# Surrogate-model predictions for known or invented materials

When Ag4 In3 Pd1 Sr2 [No. 115] is calculated with ML-r²SCAN, the bulk modulus divided by modulus of rigidity is 5.18.

We ran ML-r²SCAN on ScNi3Ge2 [P6/mmm] and found that its bulk modulus divided by modulus of rigidity is 2.20.

When B2 Ba1 S6 Te2 [No. 2] is calculated with ML-r2SCAN+rVV10, the bulk modulus divided by modulus of rigidity is 2.50.

We ran ML-r²SCAN on Ba3 O9 Pd1 Ti2 [No. 164] and found that its bulk modulus divided by modulus of rigidity is 1.64.

We ran ML-r²SCAN on Sc7Mg2 [P-31m] and found that its bulk modulus divided by modulus of rigidity is 1.86.

We ran ML-r²SCAN on La2 Ni3 P4 [No. 115] and found that its bulk modulus divided by modulus of rigidity is 1.61.

We ran ML-r²SCAN on HfSc2Pd2Ru [P-42m] and found that its bulk modulus divided by modulus of rigidity is 2.86.

When Br1 H9 Ru3 S1 [No. 11] is calculated with ML-r2SCAN+rVV10, the bulk modulus divided by modulus of rigidity is 2.08.

We ran ML-r²SCAN on N1 S3 Te3 Y8 [No. 166] and found that its bulk modulus divided by modulus of rigidity is 1.63.

We ran ML-r²SCAN on Cs2YHfRh2 [Fddd] and found that its bulk modulus divided by modulus of rigidity is 2.52.

When Zn3InN3 [Cmmm] is calculated with ML-r²SCAN, the bulk modulus divided by modulus of rigidity is 2.33.

We ran ML-r²SCAN on Al3TeIr12Pd6 [I4/mmm] and found that its bulk modulus divided by modulus of rigidity is 2.29.

We ran ML-r²SCAN on beta-silver(I) molybdate and found that its bulk modulus divided by modulus of rigidity is 7.16.

We ran ML-r²SCAN on Co1 Mo1 Nb3 [No. 63] and found that its bulk modulus divided by modulus of rigidity is 2.53.

When C5 Cr6 Sn6 V3 Y6 [No. 12] is calculated with ML-r²SCAN, the bulk modulus divided by modulus of rigidity is 1.45.

We ran ML-r²SCAN on Cu1 Mn1 Ni2 Si2 V2 [No. 115] and found that its bulk modulus divided by modulus of rigidity is 2.74.